These calculated values have been blurred a little, so none is exact.

The approximate r2SCAN+rVV10 value of the work of separation W<sub>sep</sub> for Ta<sub>4</sub>AlC<sub>3</sub>(0001) (P6<sub>3</sub>/mmc) on top of Ni<sub>3</sub>Sn<sub>4</sub>(100) (C2/m) is 3.66 J/m².
Evaluating the work of separation W<sub>sep</sub> for PbSe(111) (Fm-3m) on top of Li<sub>2</sub>PdO<sub>2</sub>(001) (Immm) with approximate r2SCAN+rVV10 gives 0.35 J/m².
The short answer is that the approximate r2SCAN+rVV10 work of separation W<sub>sep</sub> for Ti<sub>5</sub>Si<sub>3</sub>(10-10) (P6<sub>3</sub>/mcm) on top of As<sub>2</sub>Te<sub>3</sub>(001) (C2/m) (remark: this method failed a lab check: work of separation) is about 3.55 J/m².
Evaluating the work of separation W<sub>sep</sub> for Zr<sub>5</sub>Si<sub>3</sub>(0001) (P6<sub>3</sub>/mcm) on top of ZrGe(001) (Pnma) with approximate r2SCAN+rVV10 gives 2.97 J/m².
With the approximate r2SCAN+rVV10 functional, the work of separation W<sub>sep</sub> for Pt(110) (Fm-3m) on top of RhTe(10-10) (P6<sub>3</sub>/mmc) works out to about 2.07 J/m².
For TiB<sub>2</sub>(0001) (P6/mmm) on top of CaCO<sub>3</sub>(0001) (R-3c) (remark: this method failed a lab check: work of separation), the approximate r2SCAN+rVV10 work of separation W<sub>sep</sub> is 3.02 J/m².
In this work, the work of separation W<sub>sep</sub> for YSi<sub>2</sub>(10-10) (P6/mmm) on top of Pt<sub>3</sub>Si(11-1) (C2/m) at the approximate r2SCAN+rVV10 level is 2.94 J/m².
The work of separation W<sub>sep</sub> obtained with approximate r2SCAN+rVV10 for CaMg<sub>2</sub>Sb<sub>2</sub>(0001) (P-3m1) on top of InSe(0001) (P-6m2) is 0.87 J/m².
For reference, the approximate r2SCAN+rVV10 work of separation W<sub>sep</sub> for BaSi<sub>2</sub>O<sub>5</sub>(100) (Pnma) on top of TeO<sub>2</sub>(100) (P4<sub>1</sub>2<sub>1</sub>2) is about 1.3 J/m².
The approximate r2SCAN+rVV10 number for the work of separation W<sub>sep</sub> of Cmc21 Bi2GeO5(100) on Cmcm Ta3N5(110) is about 1.49 J/m².
As for Nb<sub>3</sub>Pt(100) (Pm-3n) on top of Nb<sub>2</sub>GaC(0001) (P6<sub>3</sub>/mmc), the work of separation W<sub>sep</sub> with approximate r2SCAN+rVV10 comes out at about 5.99 J/m².
The entry for TiB<sub>2</sub>(0001) (P6/mmm) on top of ZnSiAs<sub>2</sub>(110) (I-42d) (remark: this method failed a lab check: work of separation) records the approximate r2SCAN+rVV10 work of separation W<sub>sep</sub> as 3.8 J/m².
With exchange and correlation described by approximate r2SCAN+rVV10, the work of separation W<sub>sep</sub> for P63/mmc Ta4AlC3(0001) on Pna21 CdP2(100) (remark: this method failed a lab check: work of separation) is about 2.29 J/m².
In this work, the work of separation W<sub>sep</sub> for TiGe<sub>2</sub>(111) (Fddd) on top of HfO<sub>2</sub>(110) (Fm-3m) (remark: this method failed a lab check: work of separation) at the approximate r2SCAN+rVV10 level is 0.96 J/m².
The approximate r2SCAN+rVV10 functional places the work of separation W<sub>sep</sub> for In<sub>4</sub>Sn<sub>3</sub>O<sub>12</sub>(01-1) (P-1) on top of ZrS<sub>2</sub>(0001) (P-3m1) at 1.11 J/m².
The approximate r2SCAN+rVV10 result for the work of separation W<sub>sep</sub> of P42/mnm CoF2(100) on F-43m BeSe(110) is about 0.5 J/m².
